Estimates, from a fitted model

# ML-estimated electron work function [eV]; ML-estimated volume per atom [Å³]; ML-estimated formation enthalpy [eV/atom]; ML-estimated total thermal conductivity [W/(m K)]
InGe = 4.25, 25.0, 0.03, 16.5
Co2Al9Nd2 = 3.94, 17.68, -0.49, 20.4
Ba0.22La0.78B6 = 2.48, 10.49, -0.51, 69
La0.9Ce0.1B5.86 = 2.53, 10.36, -0.56, 79